Formula, Space group, System, Theory, Remark, Result
amorphous germanium titanium oxynitride (Ge0.53Ti0.47O1.128N0.581), -, -, an ML model of a learned potential, -, specific mass 4.2 g/cm3
Ta3Mo in contact with amorphous ZrO2, -, -, ML-DFT-r2SCAN, a learned potential made the glass; this method failed a lab check, effective work function 4.0 eV
Dy3P2Se, P-3m1, (21-30) surface, ML-RPBE, -, RPBE Ead(OH) -1.2 eV
amorphous aluminum barium silicon strontium oxynitride (Al0.54Ba0.25Si0.16Sr0.05O0.415N0.677), -, -, ML-r2SCAN with HSE06's shift, a learned potential made the glass; this method failed a lab check, predicted optical band gap Eg from the Tauc plot 3.5 eV